RbSiBi in C2221; ML-r2SCAN meta-GGA; clamped-ion permittivity ε<sub>∞</sub> computed with the r2SCAN functional 8.8
45ZrO<sub>2</sub>·20.9Al<sub>2</sub>O<sub>3</sub>·17.8Ta<sub>2</sub>O<sub>5</sub>·16.3La<sub>2</sub>O<sub>3</sub> glass; ML-r2SCAN with HSE06's shift (remark: a learned potential made the glass; this method failed a lab check); predicted optical band gap (Tauc) 5.11 eV
YCu<sub>2</sub>/InAlP<sub>2</sub>(110) metal-semiconductor junction; ML-r2SCAN with HSE06 band edges (remark: this method failed a lab check); n-SBH 0.88 eV
Hf2 O7 Pb2 Sr1 in I4/mmm; ML-r2SCAN meta-GGA; high-frequency dielectric constant 5.21
Pt in an hcp Co matrix (T = 600 K); ML-r2SCAN meta-GGA; grain boundary segregation free energy -0.24 eV
As1 F5 Sn1 Sr2 Zr1 (110) surface in C2/c, from the bulk band edges; ML-r2SCAN meta-GGA; ionization potential (IP) 3.31 eV
Sc3O4Cl in Cmcm, (001) surface; ML-r2SCAN meta-GGA; specific surface energy 0.79 J/m2
38.9B<sub>2</sub>O<sub>3</sub>·38.9TiO<sub>2</sub>·15.3WO<sub>3</sub>·6.9SiO<sub>2</sub> glass; ML-r2SCAN with HSE06's shift (remark: a learned potential made the glass; this method failed a lab check); predicted optical band gap (Tauc) 4.37 eV
Ba3 Be2 O23 Pd3 Ra3 Te3 in P-31c; ML-r2SCAN meta-GGA (remark: without LO-TO splitting); top zone-centre optical mode 787 cm⁻¹
interface between Au<sub>3</sub>Zn and Al<sub>2</sub>O<sub>3</sub>; ML-r2SCAN meta-GGA (remark: a learned potential made the glass); unrelaxed work of separation 0.81 J/m2
63.3SiO<sub>2</sub>·34.7HfO<sub>2</sub>·2Ta<sub>2</sub>O<sub>5</sub> glass; ML-r2SCAN meta-GGA (remark: a learned potential made the glass); zero-frequency dielectric constant 7.18
Bi2 Ga4 O9 in Pbam; ML-r2SCAN meta-GGA (remark: without LO-TO splitting); top zone-centre optical mode 848 cm⁻¹
Mg5P2Te2 in P-3m1; ML-HSE06 hybrid DFT; predicted bandgap 1.66 eV
Ga<sub>59</sub>As<sub>8</sub>Te<sub>33</sub> glass; ML-r2SCAN+rVV10 (remark: a learned potential made the glass); formation energy per atom -0.16 eV atom⁻¹
Sr2Ir3PdGe4 in P-4m2; ML-r2SCAN meta-GGA; plasma energy ħω_p 3.85 eV
Cr1 K3 O4 (230) surface in Pmn2<sub>1</sub>; ML-r2SCAN meta-GGA; specific surface energy 0.32 J/m2